ML-r2SCAN+rVV10 gives Sb(0001) bonded to scheelite-structured HfGeO4(001) (remark: this method failed a lab check) a work of separation of 0.31 J m-2.
ML-r2SCAN+rVV10 gives Sn3TiSb5 (P4/m) a plasma energy of 3.26 eV.
ML-HSE06 + spin-orbit coupling gives the Si0.96875Sn0.03125/Si0.375Ge0.625 heterojunction, pseudomorphic on Si0.125Ge0.875(001) (remark: this method failed a lab check) a valence band discontinuity ΔEv (positive if higher in Si0.96875Sn0.03125) of -0.27 eV.
ML-r2SCAN gives crystalline Ni3W on amorphous HfO2 with 4.5 O/nm² between them (remark: a learned potential made the glass) an unrelaxed W_sep of 2.94 J m-2.
ML-r2SCAN gives Sr4Cu15P8Pd5 (R-3) a predicted E_gap of 0.00 eV.
ML-r2SCAN+rVV10 gives Fm-3m TiN(100) on R-3c InF3(11-20) (remark: this method failed a lab check) a work of separation of 1.72 J m-2.
ML-r2SCAN predicts that a largely disordered LaW gate electrode on a-Al2O3 (remark: a learned potential made the glass) has an unrelaxed W_sep of 3.49 J m-2.
ML-r2SCAN predicts that Mo2SiO8 (P-421m) has an electronic part of the relative permittivity at the r²SCAN level of 4.66.